Machine-learning estimates, not calculations

orthorhombic ScGe (111) on top of cubic NaI (100) was studied in surrogate r²SCAN+rVV10 (remark: this method failed a lab check: work of separation), where its interface separation energy equals 0.4 J/m².
Within surrogate r²SCAN+rVV10, tetragonal Nb₅Ge₃ (110) on top of rhombohedral KLaO₂ (10-14) (remark: this method failed a lab check: work of separation) is found to have an interface separation energy of 1.4 J/m².
Within surrogate r²SCAN+rVV10, hexagonal AlN (10-10) on top of tetragonal Ag₂BaGeS₄ (001) is found to have an interface separation energy of 1 J/m².
Within surrogate r²SCAN+rVV10, cubic Ag (111) on top of tetragonal LaOBr (001) (remark: this method failed a lab check: work of separation) is found to have an interface separation energy of 0.4 J/m².
Within surrogate r²SCAN+rVV10, C2/m CuAl(001) on Pm-3m Ti3InN(100) is found to have an interface separation energy of 2.9 J/m².
the Ce (111)/MoSi-terminated Mo₃Si (001) interface was studied in surrogate r²SCAN+rVV10 (remark: this method has passed no lab check, and failed one on pairs that react), where its work of interfacial separation per unit area equals 3.2 J/m².
cubic Yb (111) on top of tetragonal MoSi₂ (001) was studied in surrogate r²SCAN+rVV10, where its interface separation energy equals 2.9 J/m².
cubic LuS (100) on top of tetragonal Ba₄As₂O (001) was studied in surrogate r²SCAN+rVV10 (remark: this method failed a lab check: work of separation), where its interface separation energy equals 0.7 J/m².
P-62m Pd2Ge(10-10) on P63/mmc Os(10-11) was studied in surrogate r²SCAN+rVV10, where its interface separation energy equals 4.2 J/m².
Immm CsO(011) on P63/mmc BaAgP(11-20) was studied in surrogate r²SCAN+rVV10, where its interface separation energy equals 0.3 J/m².
Within surrogate r²SCAN+rVV10, the Fe (110)/B-terminated MgB₂ (0001) interface (remark: this method has passed no lab check, and failed one on pairs that react) is found to have a work of interfacial separation per unit area of 5.5 J/m².
Within surrogate r²SCAN+rVV10, Fm-3m Rb2O(100) on P41212 TeO2(100) is found to have an interface separation energy of 1 J/m².
Within surrogate r²SCAN+rVV10, orthorhombic Ir₂Si (100) on top of tetragonal Zr₃Ge (100) is found to have an interface separation energy of 5.2 J/m².
Within surrogate r²SCAN+rVV10, the CuPd (110)/PtSi (210) interface (remark: this method has passed no lab check, and failed one on pairs that react) is found to have a work of interfacial separation per unit area of 3 J/m².
Within surrogate r²SCAN+rVV10, tetragonal Cu₂ZnSnSe₄ (001) on top of tetragonal CaHBr (001) is found to have an interface separation energy of 0.3 J/m².
Within surrogate r²SCAN+rVV10, C2/m CoGe(001) on Pnma SrHfO3(010) (remark: this method failed a lab check: work of separation) is found to have an interface separation energy of 1.8 J/m².
tetragonal Y₂BiO₂ (101) on top of orthorhombic Te₂SO₇ (110) was studied in surrogate r²SCAN+rVV10 (remark: this method failed a lab check: work of separation), where its interface separation energy equals 1.1 J/m².
Within surrogate r²SCAN+rVV10, P63/mmc Pt2B(10-10) on R-3m LiPb(11-20) is found to have an interface separation energy of 2 J/m².
cubic InP (100) on top of tetragonal Ba₂SnO₄ (001) was studied in surrogate r²SCAN+rVV10, where its interface separation energy equals 0.9 J/m².
Within surrogate r²SCAN+rVV10, P-62m TaN(11-20) on F-43m InP(110) (remark: this method failed a lab check: work of separation) is found to have an interface separation energy of 0.7 J/m².
orthorhombic Nb₂B₃ (010) on top of tetragonal Nb₃Si (110) was studied in surrogate r²SCAN+rVV10, where its interface separation energy equals 4.4 J/m².
cubic Si (110) on top of orthorhombic TlF (100) was studied in surrogate r²SCAN+rVV10, where its interface separation energy equals 0.4 J/m².
Fm-3m Mg2Si(110) on Pnnm CaCl2(110) was studied in surrogate r²SCAN+rVV10, where its interface separation energy equals 0.5 J/m².
P213 CoSi(100) on P6/mmm LaCu2(0001) was studied in surrogate r²SCAN+rVV10, where its interface separation energy equals 2.9 J/m².
Cmcm Fe3Al2Si4(021) on P63/mmc Dy(10-10) was studied in surrogate r²SCAN+rVV10, where its interface separation energy equals 3.5 J/m².
Within surrogate r²SCAN+rVV10, I4/mcm Cr5B3(101) on P63/mmc Hf(10-10) is found to have an interface separation energy of 5.7 J/m².
rhombohedral InBO₃ (10-11) on top of trigonal BeF₂ (10-10) was studied in surrogate r²SCAN+rVV10, where its interface separation energy equals 1.5 J/m².
Within surrogate r²SCAN+rVV10, the Sn (100)/La-terminated La₂SiO₅ (010) interface (remark: this method failed a lab check: a work of adhesion's change between two substrates) is found to have a work of interfacial separation per unit area of 0.7 J/m².
cubic Cs (100) on top of cubic GdSb (100) was studied in surrogate r²SCAN+rVV10, where its interface separation energy equals 0.8 J/m².
Within surrogate r²SCAN+rVV10, tetragonal BaTiO₃ (110) on top of tetragonal LaOF (001) is found to have an interface separation energy of 1.7 J/m².
Within surrogate r²SCAN+rVV10, cubic SrTe (100) on top of orthorhombic RuSb₂ (010) is found to have an interface separation energy of 0.4 J/m².
Within surrogate r²SCAN+rVV10, tetragonal Fe₂B (001) on top of triclinic HfZrO₄ (001) [baddeleyite (001)] (remark: this method failed a lab check: work of separation) is found to have an interface separation energy of 2.3 J/m².